Surrogate-model predictions

With ML-estimated DFT-HSE06, we obtain for the K_i–Si_O complex in α-quartz SiO2 in P3221 (remark: shallow levels aren't counted) a (2+/+) level relative to the valence band maximum of 1.98 eV.